At the ML-r²SCAN level, P in Ru at 750 K shows a Gibbs free energy of grain boundary segregation of -1.4 eV.
According to ML-r²SCAN, the Ru(Sn) alloy at 500 K has a Gibbs free energy of grain boundary segregation of -0.7 eV.
According to ML-r²SCAN, the Ru(Sr) alloy at 850 K has a Gibbs free energy of grain boundary segregation of -1.6 eV.
At the ML-r²SCAN level, the Cu(Se) alloy at 500 K shows a Gibbs free energy of grain boundary segregation of -0.8 eV.